# Properties predicted by machine learning for known or invented materials (not simulated directly)

compound & symmetry & system & theory & remark & result \\
\hline
hexagonal MoP(10-11)/cubic SiGe(110) interface & - & - & ML-r2SCAN+rVV10 & this method failed a lab check & W_sep 2.74 J m-2 \\
Ni4CuSi3 & P2_1/m, No. 11 & Cu and Si on each other's sites, charge: 0 & ML-DFT-r2SCAN & - & formation energy of a pair of neighbouring anti-site defects 0.84 eV \\